Estimated by a model fitted to DFT

Task: estimate the estimated HSE06 result for the K_B-Mg_B complex in cubic BN (remark: shallow levels aren't counted).
Answer: transition level above valence band (+2/+1) 0.13 eV

Q: What does ML-estimated HSE06 give for the Be_Ce substitutional defect as a nearest neighbour of Ga at a site normally held by Ce in ceria (CeO2) (Fm-3m) (remark: shallow levels aren't counted)?
A: The transition level above valence band (+2/+1) is 0.65 eV.

Q: What does ML-HSE06 give for the C_Si-W_Hf pair in zircon-type HfSiO4 (remark: shallow levels aren't counted)?
A: The +2/+1 thermodynamic level (from VBM) is 3.08 eV.

Task: estimate the ML-estimated HSE06 result for Ga substituting for C directly beside the Al-on-C substitution in diamond (remark: shallow levels aren't counted).
Answer: +1/0 thermodynamic level (from VBM) 0.74 eV

Task: estimate the ML-estimated HSE06 result for a complex of Nb substituting for Si and a Cu_i interstitial in α-quartz SiO2 (remark: shallow levels aren't counted).
Answer: E(-1/-2) − E_VBM 7.24 eV

Q: What does ML-predicted HSE06 give for a Be_Zn substitution paired with Na in place of one Zn atom in wurtzite ZnO (remark: shallow levels aren't counted)?
A: The transition level above valence band (0/-1) is 0.81 eV.

Task: estimate the ML-estimated HSE06 result for a Se atom occupying an O site beside Fe substituting for Ga in β-Ga2O3 (C2/m) (remark: shallow levels aren't counted).
Answer: +2/0 level, VBM-referenced 1.49 eV

Task: estimate the ML-estimated HSE06 result for Ga on Zr's site next to Si on O's site in monoclinic ZrO2 (P21/c) (remark: shallow levels aren't counted).
Answer: thermodynamic charge transition level (-2/-3) from the valence band 3.69 eV

Q: What does estimated HSE06 give for the nearest-neighbour pair of Mo occupying one Si site and Al at a site normally held by Si in beta-SiC (remark: shallow levels aren't counted)?
A: The thermodynamic +1/0 level above the valence band is 1.24 eV.

Task: estimate the surrogate HSE06 result for the Be_Ga-Fe_i complex in zinc-blende GaAs (remark: shallow levels aren't counted).
Answer: 0/-1 charge-state transition energy above the VBM 1.15 eV

Task: estimate the ML-HSE06 result for a Ni_Hf substitution paired with Ta at a Hf site in polar orthorhombic HfO2 (remark: shallow levels aren't counted).
Answer: energy of the +2/+1 transition above the valence band top 0.57 eV

Task: estimate the ML-estimated HSE06 result for a complex of Co at an interstitial site and the Re_Mg substitutional defect at nearest-neighbour separation in rock-salt MgO (remark: shallow levels aren't counted).
Answer: +5/+4 level relative to the VBM 1.32 eV